Surrogate-model predictions for known or invented materials (not first-principles results):

We ran ML-r2SCAN+rVV10 with HSE06 band edges on monolayer HfSe2 on Cu(100) (remark: this method failed a lab check) and found that its φBn is 0.2 eV.

When the Si₀.₄₀₆₂₅Ge₀.₅₃₁₂₅Sn₀.₀₆₂₅/Ge heterojunction grown on Ge(110) is calculated with ML-HSE06+SOC (remark: this method failed a lab check), the Ec(Ge) - Ec(Si₀.₄₀₆₂₅Ge₀.₅₃₁₂₅Sn₀.₀₆₂₅) is 0.1 eV.

We ran ML-HSE06+SOC on the GaSb₀.₆₂₅As₀.₃₇₅/In₀.₈₇₅Ga₀.₁₂₅As₀.₅P₀.₅ heterojunction grown on AlAs(110) (remark: this method failed a lab check) and found that its Ev(GaAs₀.₃₇₅Sb₀.₆₂₅) - Ev(In₀.₈₇₅Ga₀.₁₂₅As₀.₅P₀.₅) is 0.7 eV.

When Cu(001) on SrO(001) is calculated with ML-r2SCAN+rVV10 (remark: this method failed a lab check), the work of interfacial separation per unit area is 0.9 J/m^2.

When Zr8Ti8SiBi (Immm) is calculated with ML-DFT (r2SCAN), the plasma energy ħω_p is 1.8 eV.

We ran ML-RPBE on IrSr₃Ba(010) (Cmcm, orthorhombic) and found that its DFT (RPBE) adsorption energy for C* is 2.9 eV.

We ran ML-r2SCAN+rVV10 on Im-3m Nb(110) on P63/mmc MoS2(0001) (remark: this method failed a lab check) and found that its interface separation energy is 1.9 J/m^2.

We ran ML-r2SCAN+rVV10 on P63/mmc V2AlC(0001) on P63/m Nb3Se4(10-10) (remark: this method failed a lab check) and found that its interface separation energy is 2.6 J/m^2.

We ran ML-DFT (r2SCAN) on the Va_C⁰ defect in In₃V₄Hf₂C₃ (C2/c, monoclinic) (at the C-rich extreme) and found that its formation energy is 2.6 eV.

When Tl4TiO4 (I-4) is calculated with ML-r2SCAN+rVV10, the incompressibility is 25 GPa.

We ran ML-DFT (r2SCAN) on Ag3Ir on amorphous Al2O3 (remark: a learned potential made the glass) and found that its unrelaxed work of separation is 0.6 J/m^2.

When MoGd₂O₆ (P2₁2₁2₁, orthorhombic) is calculated with ML-DFT-PBEsol, the shear modulus is 54 GPa.

When Tl₁₂Lu(110) (Immm, orthorhombic) is calculated with ML-DFT (r2SCAN), the WF is 3.6 eV.

We ran ML-r2SCAN+rVV10 with HSE06 band edges on KNdS₂(0001) [R-3m] on top of NbFeSb(110) [F-43m] (remark: 4f levels left out) and found that its Ev(KNdS₂) - Ev(NbFeSb) is 0.2 eV.

We ran ML-r2SCAN+rVV10 on RhSbO₄ (C2/m, monoclinic) (evaluated at temperature T = 300 K) and found that its isotopically pure κph is 52 W/m·K.

When the (11-1) surface of Sc2V3Ge4 (P21/c) is calculated with ML-DFT (r2SCAN), the WF is 4.0 eV.

When Al₂B₂₄N (Pnn2, orthorhombic) is calculated with ML-DFT (r2SCAN), the enthalpy of formation is -0.1 eV/atom.

We ran ML-DFT (r2SCAN) on Lu3AlO6 (R-3) and found that its hole eff. mass is 3.2 m0.

When the AlP₀.₈₁₂₅As₀.₁₈₇₅/Al₀.₄₃₇₅In₀.₅₆₂₅As heterojunction grown on In₀.₃₁₂₅Ga₀.₆₈₇₅As(001) is calculated with ML-HSE06+SOC (remark: this method failed a lab check), the Ev(AlAs₀.₁₈₇₅P₀.₈₁₂₅) - Ev(In₀.₅₆₂₅Al₀.₄₃₇₅As) is -0.5 eV.

When AlAs(110) [F-43m] on top of BaF₂(110) [Fm-3m] is calculated with ML-r2SCAN+rVV10 with HSE06 band edges, the Ev(AlAs) - Ev(BaF₂) is 5.6 eV.

We ran ML-HSE06+SOC on the In₀.₃₇₅Al₀.₆₂₅As₀.₈₇₅Sb₀.₁₂₅/Al₀.₅Ga₀.₅As₀.₄₃₇₅Sb₀.₅₆₂₅ heterojunction grown on InAs(001) (remark: this method failed a lab check) and found that its Ev(In₀.₃₇₅Al₀.₆₂₅As₀.₈₇₅Sb₀.₁₂₅) - Ev(Al₀.₅Ga₀.₅As₀.₄₃₇₅Sb₀.₅₆₂₅) is -0.3 eV.

When Rb₂PbC₂O₆ (R-3m, rhombohedral) is calculated with ML-DFT (r2SCAN) (remark: without LO-TO splitting), the ω_max(Γ) is 1437 cm⁻¹.

When a neutral Ba vacancy in BaMgGe (P4/nmm) (Ba-rich) is calculated with ML-DFT (r2SCAN), the formation energy is 2.4 eV.

When ZrC(100) [Fm-3m]/HfS₂(0001) [P-3m1] is calculated with ML-r2SCAN+rVV10 with HSE06 band edges (remark: this method failed a lab check), the φBn is 0.2 eV.